Machine-learning estimates, not calculations

- beta-Ga2O3 (space group C2/m), interstitial Ni next to interstitial O: estimated HSE binding energy (Ni_{i}^× + O_{i}′′ → (Ni_{i}-O_{i})′′, positive = bound) 0.78 eV
- monoclinic hafnium oxide, (Nb_{Hf}–C_{Hf}) defect complex: surrogate HSE binding energy (Fermi level at the host's own trapped hole's level, positive = bound) -0.03 eV
- α-alumina, (V_{O}–Be_{Al}) defect complex: ML-estimated HSE binding energy (Be_{Al}^× + V_{O}^•• → (Be_{Al}-V_{O})^••, positive = bound) 1.25 eV
- 2H-aluminum nitride, (Sn_{Al}–B_{Al}) defect complex: ML-predicted HSE binding energy (B_{Al}^× + Sn_{Al}′ → (B_{Al}-Sn_{Al})′, positive = bound) 0.72 eV
- monoclinic ZrO2 (space group P21/c), C on O's site next to a vacancy of Zr: estimated HSE binding energy (neutral pair from neutral constituents, positive = bound) 9.08 eV
- zinc-blende ZnSe (space group F-43m), Al on Zn's site next to interstitial Na: ML-estimated HSE binding energy (Al_{Zn}^• + Na_{i}^• → (Al_{Zn}-Na_{i})^••, positive = bound) -0.39 eV
- 3C-SiC (space group F-43m), B on Si's site next to O on Si's site: ML-HSE binding energy (B_{Si}′ + O_{Si}^× → (B_{Si}-O_{Si})′, positive = bound) 0.43 eV
- wurtzite gallium nitride (space group P63mc), (F_{i}–La_{Ga}) defect complex: ML-estimated HSE binding energy (Fermi level at the conduction band minimum, positive = bound) 0.73 eV
- hexagonal boron nitride, (V_{B}–Nb_{B}) defect complex: ML-HSE binding energy (Nb_{B}^• + V_{B}′ → (Nb_{B}-V_{B})^×, positive = bound) 3.99 eV
- diamond cubic silicon, interstitial vanadium complexed with Sb at a substitutional site: ML-estimated HSE binding energy (Sb_{Si}^• + vanadium_{i}^• → (Sb_{Si}-vanadium_{i})^••, positive = bound) -0.2 eV
- alpha-quartz silica, (Se_{O}–Ge_{Si}) defect complex: ML-predicted HSE binding energy (neutral pair from neutral constituents, positive = bound) 0.53 eV
- zirconium silicate (ZrSiO4) (space group I41/amd), (S_{O}–S_{O}) defect complex: estimated HSE binding energy (neutral pair from neutral constituents, positive = bound) 0.16 eV
- rutile germanium dioxide (space group P42/mnm), (W_{Ge}–W_{Ge}) defect complex: ML-HSE binding energy (Fermi level at the conduction band minimum, positive = bound) 0.74 eV
- rutile titanium dioxide, (Si_{Ti}–Se_{O}) defect complex: ML-estimated HSE binding energy (neutral pair from neutral constituents, positive = bound) 0.3 eV
- antiferrodistortive strontium titanate, (Na_{Sr}–Ga_{Ti}) defect complex: ML-HSE binding energy (neutral pair from neutral constituents, positive = bound) 0.21 eV
- zinc blende ZnS, (V_{S}–Mg_{Zn}) defect complex: surrogate HSE binding energy (neutral pair from neutral constituents, positive = bound) 0.3 eV